Estimates from a network trained on simulations for materials that may not exist

When orthorhombic Hg3Li4Na2Br12 (space group Pnma) is calculated with ML-r²SCAN+rVV10, the compression modulus is 20 GPa.
When Fm-3m Mg2Si(111) on R3m GeTe(11-20) is calculated with ML-r²SCAN+rVV10 (remark: this method failed a lab check), the separation work is 0.7 J/m2.
We ran ML-r²SCAN+rVV10 with HSE06 band edges on zinc-site rhodium (Rh(Zn)) in monoclinic ordered Zn0.5Hg0.5Te (space group Cm) (remark: further charges may be stable) and found that its charge-state transition level (0/+) referenced to the VBM is 0.2 eV.
When strontium-site lithium (Li(Sr)) in orthorhombic Sr2BN2F (space group Pnma) (growth conditions most conducive to defect formation) is calculated with ML-r²SCAN with HSE06 band edges (remark: further charges may be stable), the defect formation energy at mid-gap is 1.7 eV.
We ran ML-r²SCAN+rVV10 on Ba2RhCu (space group R3m) and found that its predicted E_gap is 0.0 eV.
When tetragonal AgPd14Sb (space group P4/mmm) is calculated with ML-r2SCAN, the compression modulus is 173 GPa.
We ran ML-r²SCAN+rVV10 on cubic NaCs2AsCl6 (space group Fm-3m) and found that its effective mass of electrons is 0.6 m_0.
We ran ML-r2SCAN on orthorhombic Pt7Pd6Sn4Fe (space group Pnma) and found that its compression modulus is 190 GPa.
We ran ML-r²SCAN+U and HSE06 on triclinic V2TlNb2O10 (space group P-1) and found that its high-frequency dielectric constant is 4.6.
We ran ML-r²SCAN with hybrid band edges on the gallium nitride/a-Sn0.8Mg0.2O1.8 interface (remark: a learned potential made the glass; this method failed a lab check) and found that its Ec(Sn0.8Mg0.2O1.8) - Ec(GaN) is -0.9 eV.
When the (110) monoclinic CuIn3O6 surface (space group P2/m) (from the bulk band edges) is calculated with ML-r2SCAN, the VBM depth below vacuum is 6.4 eV.
We ran ML-r²SCAN+rVV10 with HSE06 band edges on the gallium antimonide (111)A/zinc oxide (0001)A interface, fit 2 and found that its Ev(GaSb) - Ev(ZnO) is 2.4 eV.
When the (112) tetragonal Ga9Sc2Ca surface (space group P4/mmm) is calculated with ML-r2SCAN, the workfunction is 3.9 eV.
We ran ML-HSE06 on boron-site beryllium (Be(B)) in monoclinic Ag2B2Se3S (space group C2) (remark: further charges may be stable) and found that its charge-state transition level (0/+) referenced to the VBM is 0.0 eV.
When monoclinic InCa2SbO6 (space group C2/m) is calculated with ML-r2SCAN, the high-frequency dielectric constant is 3.9.
We ran ML-r²SCAN+rVV10 on amorphous Hf23.5Zr4.8Y4.1Si1.7O66 (remark: a learned potential made the glass) and found that its formation energy relative to the pure elements is -3.7 eV/atom.